Properties predicted by machine learning (not calculations).

Ag2PbGeSe4 (space group I222) was studied in ML-r2SCAN meta-GGA, where its r2SCAN electronic dielectric constant equals 10.3.
bismuth tungstate (space group Aea2) was studied in ML-HSE06 hybrid DFT, where its electronic dielectric constant equals 5.26.
Sr2Cu2O3 (strontium copper oxide) (space group C2/m) was studied in ML-HSE06 hybrid DFT, where its electronic dielectric constant equals 3.60.
Within ML-r2SCAN meta-GGA, Ca4LaBi3Br4O8 (space group P21/m) is found to have a r2SCAN electronic dielectric constant of 4.04.
Ca2Al6O11 (calcium aluminum oxide) (space group C2/m) was studied in ML-HSE06 hybrid DFT, where its electronic dielectric constant equals 2.88.
YHfF7 (yttrium hafnium fluoride) (space group P21) was studied in ML-HSE06 hybrid DFT, where its electronic dielectric constant equals 2.10.
Within ML-HSE06, on the structure from r2SCAN+U, RaSrMn2O6 (radium strontium manganese oxide) (space group Fm-3m) is found to have an electronic dielectric constant of 7.52.
silver orthogermanate (space group P42/n) was studied in ML-r2SCAN meta-GGA, where its r2SCAN electronic dielectric constant equals 5.69.
Within ML-HSE06 hybrid DFT, Al3Ag24Bi3S7Br8O10 (space group P-1) is found to have an electronic dielectric constant of 5.74.
KNiAsF6 (space group C2/m) was studied in ML-HSE06 hybrid DFT, where its electronic dielectric constant equals 2.23.
Na2Zr12O25 (sodium zirconium oxide) (space group P1) was studied in ML-HSE06 hybrid DFT, where its electronic dielectric constant equals 4.03.
Within ML-r2SCAN meta-GGA, barium tetrafluoroberyllate (space group P21/c) is found to have an electronic dielectric constant of 2.20.
Within ML-r2SCAN meta-GGA, Y3AsS3 (space group P63mc) is found to have a r2SCAN electronic dielectric constant of 7.59.
Within ML-r2SCAN meta-GGA, La3CrWO6S3 (space group P63/m) is found to have a r2SCAN electronic dielectric constant of 6.26.
Sr3Mo2O9 (space group R-3c) was studied in ML-r2SCAN+U, where its electronic dielectric constant equals 4.05.
CoTiSbO6 (space group Cmm2) was studied in ML-HSE06, on the structure from r2SCAN+U, where its electronic dielectric constant equals 5.41.
Pb5Ta4O15 (lead tantalum oxide) (space group P-3m1) was studied in ML-HSE06 hybrid DFT, where its electronic dielectric constant equals 5.53.
Ca2MgMoO6 (calcium magnesium molybdenum oxide) (space group I4/m) was studied in ML-r2SCAN meta-GGA, where its electronic dielectric constant equals 4.50.
CsK2IrH6 (space group Fm-3m) was studied in ML-r2SCAN meta-GGA, where its electronic dielectric constant equals 3.10.
La2AlGaF12 (lanthanum aluminum gallium fluoride) (space group P-1) was studied in ML-r2SCAN meta-GGA, where its electronic dielectric constant equals 2.27.
Ac2ScVO6 (actinium scandium vanadium oxide) (space group C2/c) was studied in ML-r2SCAN+U and HSE06, where its electronic dielectric constant equals 4.53.
Within ML-r2SCAN meta-GGA, NaCuIn2Te4 (sodium copper indium telluride) (space group I-42m) is found to have a r2SCAN electronic dielectric constant of 9.1.
Within ML-HSE06 hybrid DFT, LuFe3(BO3)4 (space group R32) is found to have an electronic dielectric constant of 3.88.
Within ML-r2SCAN meta-GGA, Sc4Tl4Bi2Se10S (space group R-3m) is found to have a r2SCAN electronic dielectric constant of 10.9.